Learned estimates of DFT results for known or invented materials

## a-Tm0.5Mg0.5O0.91N0.23 on a GaN substrate
ML-r2SCAN with hybrid band edges results
remark: a learned potential made the glass; this method failed a lab check; 4f levels left out
conduction band offset (Tm0.5Mg0.5O0.91N0.23 minus GaN): 0.84 eV

## amorphous Al0.9Y0.1O0.91N0.39 on GaN
ML-r2SCAN with hybrid band edges results
remark: a learned potential made the glass; this method failed a lab check
conduction band offset (Al0.9Y0.1O0.91N0.39 minus GaN): 1.84 eV

## a-Y0.6Al0.4O1.09N0.27 on a Si substrate
ML-r2SCAN with hybrid band edges results
remark: a learned potential made the glass; this method failed a lab check
conduction band offset (Y0.6Al0.4O1.09N0.27 minus Si): 1.49 eV

## a-Sc2Sr2O5 on a GaN substrate
ML-r2SCAN with hybrid band edges results
remark: a learned potential made the glass; this method failed a lab check
conduction band offset (Sc2Sr2O5 minus GaN): 1.65 eV

## a-Ga0.6Ta0.4O1.9 on a single-layer WS2 substrate
ML-r2SCAN with hybrid band edges results
remark: a learned potential made the glass; this method failed a lab check
conduction band offset (Ga0.6Ta0.4O1.9 minus WS2): 0.85 eV

## amorphous Ti0.8Sm0.2O1.38N0.35 on 4H-SiC
ML-r2SCAN with hybrid band edges results
remark: a learned potential made the glass; this method failed a lab check; 4f levels left out
conduction band offset (Ti0.8Sm0.2O1.38N0.35 minus 4H-SiC): -0.75 eV

## amorphous Si0.9Al0.1O1.19N0.51 on monolayer WSe2
ML-r2SCAN with hybrid band edges results
remark: a learned potential made the glass; this method failed a lab check
conduction band offset (Si0.9Al0.1O1.19N0.51 minus WSe2): 1.89 eV

## amorphous La0.8Si0.2O1.6 on Ge
ML-r2SCAN with hybrid band edges results
remark: a learned potential made the glass; this method failed a lab check
conduction band offset (La0.8Si0.2O1.6 minus Ge): 3.11 eV